Values estimated by a neural network (not simulated directly).

formula  symmetry  theory  E_coh per atom [eV per atom]
C₆H₅FN₂O₂  P2₁/c  ML-r2SCAN+rVV10  5.00
Hg₂SnCdMgS₅  P2₁/m  ML-r2SCAN+rVV10  2.96
NbAu₂Mg  Cmcm  ML-r2SCAN  4.07
GaTcTi  P6̄2m  ML-r2SCAN  5.15
NaLaSb  P3m1  ML-r2SCAN+rVV10  3.59
InZn₂Sr₅  I4/mcm  ML-r2SCAN  2.06
ScBeCH  P6₃mc  ML-r2SCAN  4.96
Ir8Ga2Al  Immm  ML-r2SCAN  6.27
LuGeO4  C2/c  ML-r2SCAN  5.83
C₈H₇N₃O₃S  P1̄  ML-r2SCAN+rVV10  4.89
Pt₅Ir₃P₃  I4₁md  ML-r2SCAN  5.90
Ru₆Zr₅Ti  Cmmm  ML-r2SCAN  6.62
Zn6GaSb2  C2/m  ML-r2SCAN  1.83
Hg₇Gd₁₄Pr₂O  C2/m  ML-r2SCAN  3.62
NaSc6Si8  Pmma  ML-r2SCAN  4.80
C₁₇H₁₉NO₃  P2₁  ML-r2SCAN+rVV10  4.92
LiCa3Co  Pnma  ML-r2SCAN  2.37
YC₃Bi₄  P3m1  ML-r2SCAN+rVV10  4.87
Ca2IrZn  R3m  ML-r2SCAN+rVV10  3.76
BaCs₂P₂O₇  C2/c  ML-r2SCAN+rVV10  5.34
SnC₂O₅  C2/m  ML-r2SCAN+rVV10  5.44
GaZnSr₄  P4/mmm  ML-r2SCAN+rVV10  2.26
SrY4In4Pd6  P4/mmm  ML-r2SCAN  4.31
GaCo₅La₂P₂  P4/mbm  ML-r2SCAN  4.56